At the ML-r2SCAN level, Sn and Ba on each other's sites in Pt<sub>2</sub>SnCa<sub>4</sub>Ba<sub>2</sub>O<sub>12</sub> in Amm2, No. 38 (charge: 0) shows a ΔE for site exchange of a nearby atom pair of 3.20 eV.
At the ML-r2SCAN level, Y and Mo on each other's sites in Mo<sub>3</sub>Y<sub>2</sub>O<sub>12</sub> in Pbcn, No. 60 (charge: 0) shows a ΔE for site exchange of a nearby atom pair of 5.56 eV.
At the ML-r2SCAN+U level, the Ni–Pt exchange defect in PtNiN2 in R-3m, #166 (charge: 0) shows a ΔE for site exchange of a nearby atom pair of 0.76 eV.
According to ML-r2SCAN, Sc and Zr on each other's sites in Zr<sub>3</sub>Sc<sub>4</sub>O<sub>12</sub> in P-1, No. 2 (charge: 0) has a ΔE for site exchange of a nearby atom pair of 0.23 eV.
According to ML-r2SCAN, Sr and O on each other's sites in SrTe<sub>2</sub>O<sub>7</sub> in P2<sub>1</sub>2<sub>1</sub>2<sub>1</sub>, No. 19 (charge: 0) has a ΔE for site exchange of a nearby atom pair of 5.18 eV.
According to ML-r2SCAN, Al and Zn on each other's sites in ZnLaAlO4 in Cmcm (charge: 0) has a ΔE for site exchange of a nearby atom pair of 0.64 eV.
According to ML-r2SCAN, As and Ca on each other's sites in Ca<sub>2</sub>AsN<sub>3</sub> in Cmc2<sub>1</sub>, No. 36 (charge: 0) has a ΔE for site exchange of a nearby atom pair of 4.29 eV.
According to ML-r2SCAN, Se and Mn on each other's sites in CrMnSe<sub>2</sub> in C2/m, No. 12 (charge: 0) has a ΔE for site exchange of a nearby atom pair of 4.44 eV.
According to ML-r2SCAN, As and In on each other's sites in InAs in F-43m, No. 216 (charge: 0) has a ΔE for site exchange of a nearby atom pair of 2.88 eV.
At the ML-r2SCAN level, Co and Ga on each other's sites in GaCo<sub>2</sub>Zr<sub>2</sub> in P4/mbm, No. 127 (charge: 0) shows a ΔE for site exchange of a nearby atom pair of 1.10 eV.
According to ML-r2SCAN, Mg and Ge on each other's sites in γ-Mg<sub>2</sub>GeO<sub>4</sub> (charge: 0) has a ΔE for site exchange of a nearby atom pair of 2.75 eV.
At the ML-r2SCAN level, Sb and W on each other's sites in WSb2 in Pnma (charge: 0) shows a ΔE for site exchange of a nearby atom pair of 3.74 eV.